Estimates, from a fitted model

# ML-estimated band gap [electron volts]; ML-estimated formation enthalpy [eV/atom]; ML-estimated highest Γ-point phonon frequency [cm⁻¹]; ML-estimated atomic volume [Å³]
CdSe0.3Te0.7: 1.40, -0.57, 170, 32
BBr2H5O6: 4.68, -0.80, 3000, 11.5
PbS0.92Se0.08: 0.46, -0.49, 90, 26
Sn0.46Ca0.54S: 1.57, -1.50, 280, 24
Mg0.85Zn0.15SnP2: 1.82, -0.41, 380, 24
AlKS4Si: 4.33, -1.30, 600, 25
C6ClF5O: 3.48, -0.81, 1900, 13.3
NaSc0.92Fe0.08Se2O6: 3.58, -1.88, 870, 14.2
Te0.09MoSe1.91: 1.45, -0.76, 360, 20
N6Na: 4.72, 0.32, 2200, 13.6
Cr2LaO8Rb: 2.52, -2.35, 960, 15.7
Eu4GaP5Zn2: 0.85, -1.11, 310, 23
Eu0.95La0.05Al3B4O12: 3.37, -3.14, 1300, 9.0
Ti0.99Fe0.01O2: 3.16, -3.25, 820, 10.7
Ba2CuO8V2 (No. 14): 2.08, -2.64, 940, 15.5
Cs0.7K0.3YbZnTe3: 1.37, -1.19, 200, 35
ClNbO8Tm4: 3.73, -3.60, 820, 13.7
As3IO4: 3.03, -1.13, 770, 19.1
HLi5O5Si: 7.04, -2.41, 2000, 9.3
AsGeNaS4 (No. 58): 2.44, -0.60, 440, 24
K10Mo2NbO19V3: 1.95, -2.36, 920, 16.5
PbZr0.07Ti0.93O3: 3.69, -2.54, 770, 12.9
Hg3Rb2Se4: 1.95, -0.68, 220, 30
AgBi(SbS3)2: 1.20, -0.25, 340, 24
Ba6Mn3O15Sm2: 1.97, -2.91, 700, 15.6
RbInAs0.16P1.84O7: 4.69, -2.39, 1200, 14.5
K2Ag3As0.1Sb2.9S7: 2.09, -0.50, 350, 25
Li13NbS16Sn3: 2.66, -1.18, 460, 20
Ba3Ge0.92I2Ti0.08: 1.00, -1.48, 140, 43
GaAs0.88Bi0.12: 0.71, -0.36, 270, 24
Sb2SeSn2Te4: 0.51, -0.27, 170, 31
Cd0.67Ca0.33O: 3.12, -1.98, 440, 13.4